monoclinic Ca$_{2}$PdSe$_{2}$ (calcium palladium selenide) (space group C2/m, No. 12), (20-1) surface plane by ML-r2SCAN -> IP 3.61 eV
SrCo4Al2Ge2 (space group P4/mmm), (201) surface by ML-r2SCAN -> specific surface energy 1.34 J/m^2
1L PbI$_{2}$ contacted by Sn(100) by ML-r2SCAN+rVV10 with HSE06 band edges (remark: this method failed a lab check) -> Schottky barrier to the conduction band -0.06 eV
crystalline AlTc/a-HfO$_{2}$ gate stack, with 2 interfacial O atoms per nm² by ML-r2SCAN (remark: a learned potential made the glass) -> work of separation W$_{sep}$ without relaxation 2.74 J/m^2